Machine-learning estimates for possibly hypothetical materials:

cubic CuCl (110)/tetragonal CuGaSe₂ (110), lattice match 3 / ML-r2SCAN+rVV10 (remark: this method failed a lab check) / work of separation W_sep: 0.72 J/m2
amorphous Si₀.₇₃Al₀.₂₃P₀.₀₄O₁.₉ / ML-r2SCAN+rVV10 (remark: a learned potential made the glass) / formation energy E_f: -2.97 eV per atom
ErPt₂ in contact with Si (110) / ML-r2SCAN with HSE06 band edges (remark: this method failed a lab check; 4f levels left out) / n-type Schottky barrier: 0.60 eV
scandium platinum silicide ScPt₂Si in #63, (130) face / an ML model of the study of adsorption in HSE06+D4 (starting from r2SCAN's structures) / adsorption energy ΔE_H calculated with HSE06+D4: -0.79 eV
AlInSb2Te8 in P41, neutral Te vacancy, Te-rich / ML-r2SCAN+rVV10 / formation enthalpy: 0.98 eV
CsDyGeS₄ in #19, (001) face, from the bulk band edges / ML-r2SCAN+rVV10 (remark: 4f levels left out) / ionization potential: 4.01 eV
Cs₂HgGeS₄ in #31, cesium-on-germanium antisite (Cs_Ge), under the most favorable growth conditions for the defect / ML-r2SCAN with HSE06 band edges (remark: further charges may be stable) / formation energy with the Fermi level at midgap: 2.68 eV
orthorhombic Si₂N₂O (110)/orthorhombic ZnGeN₂ (100) interface / ML-r2SCAN+rVV10 with HSE06 band edges / valence band offset (Si₂N₂O relative to ZnGeN₂): -0.87 eV
copper nickel telluride CuNi₅Te₈ in #216 / ML-DFT-r2SCAN / predicted band gap E_g: 0.00 eV
bilayer Re3Se4Cl / ML-r2SCAN+rVV10 (remark: this method failed a lab check) / ideal work of separation: 0.339 J/m2
nickel aluminum oxide NiAlO₃ in #2 / ML-r2SCAN+U / hole effective mass: 3.4 m_e
lithium telluride Li₂Te in #225 / ML-r2SCAN and r2SCAN+rVV10 / static dielectric constant κ: 7.6
tantalum nickel germanide TaNi₁₂Ge₃ in #123, (001) face / ML-DFT-r2SCAN / surface energy γ: 2.16 J/m2
In0.875Al0.125As/In0.5625Al0.4375As0.4375Sb0.5625 on InAs(001) / ML-HSE06 + spin-orbit coupling (remark: this method failed a lab check) / valence band offset (In₀.₈₇₅Al₀.₁₂₅As relative to In₀.₅₆₂₅Al₀.₄₃₇₅As₀.₄₃₇₅Sb₀.₅₆₂₅): -0.31 eV
barium yttrium magnesium oxide BaY₂MgO₅ in #71 / ML-DFT-HSE06 / predicted band gap E_g: 4.49 eV
hexagonal Re (0001)/rhombohedral NiTiO₃ (0001) / ML-r2SCAN+rVV10 (remark: this method failed a lab check) / work of separation W_sep: 1.98 J/m2
GaP0.3125Sb0.6875/In0.4375Ga0.5625As on AlAs(001) / ML-HSE06 + spin-orbit coupling (remark: this method failed a lab check) / conduction band offset (In₀.₄₃₇₅Ga₀.₅₆₂₅As relative to GaP₀.₃₁₂₅Sb₀.₆₈₇₅): -0.60 eV
amorphous Si74C12N10H4 at 2.643 g/cm³ / ML-r2SCAN+rVV10 (remark: a learned potential made the glass) / Young's modulus (Y): 158 GPa
strontium bismuth sulfide Sr₂BiS₄ in #2 / ML-r2SCAN+rVV10 / CBM effective mass: 0.66 m_e
AgHgTeF in P-1 / ML-DFT-r2SCAN / optical dielectric constant calculated with r2SCAN: 8.4
amorphous Ti79Nb21 oxide / ML-r2SCAN with HSE06's shift (remark: a learned potential made the glass; this method failed a lab check) / predicted Tauc gap energy E_T: 4.02 eV
amorphous Ta52Si27Ti21 oxide / ML-DFT-r2SCAN (remark: a learned potential made the glass) / zero-frequency dielectric constant: 13.7
amorphous Zn₀.₆Ti₀.₄O₁.₄ on top of 1L-MoS₂ / ML-r2SCAN with hybrid band edges (remark: a learned potential made the glass; this method failed a lab check) / CBO (barrier for electrons): 1.55 eV
intermetallic HfZnGa in #12, neutral vacant hafnium site (Va_Hf), Hf-rich conditions / ML-DFT-r2SCAN / formation enthalpy: 2.36 eV
Zr in P63/mmc, dilute Sb solute / ML-DFT-r2SCAN / solution energy relative to the elemental solute: -1.50 eV
Cr2Mo4N5 in P2/m / ML-DFT-r2SCAN / K_0: 291 GPa
Ca6Hg3Ge3Se16 in I41, Sb on Ge's site, in the growth that favours it most / ML-r2SCAN+rVV10 with HSE06 band edges (remark: further charges may be stable) / formation energy with the Fermi level at midgap: 0.80 eV
amorphous La₀.₅₂Si₀.₄₈O₁.₇₄ / ML-r2SCAN with HSE06's shift (remark: a learned potential made the glass; this method failed a lab check) / predicted Tauc gap energy E_T: 6.19 eV
intermetallic Y₃Pd₄Ga₄ in #71, (100) face / ML-DFT-r2SCAN / electron work function: 3.94 eV
CsNaTlSb in P-1 / ML-r2SCAN+rVV10, quasi-harmonic to first order / average linear CTE at 300 K (r2SCAN): 30.7 ×10⁻⁶ K⁻¹
niobium carbide NbC in #225, (110) face / ML-DFT-PBEsol / electron work function: 3.64 eV
cobalt nickel antimonide CoNi₂Sb₆ in #162, (0001) face / ML-RPBE / RPBE adsorption energy of N: 1.51 eV